{"compound": "H31C19N4ClO13", "space_group": "#4", "method": "ML-HSE06", "predicted bandgap [eV]": 4.43}
{"compound": "Al4Ga6Sb5P5", "space_group": "R3m", "method": "ML-r²SCAN", "formation enthalpy [eV/atom]": -0.39}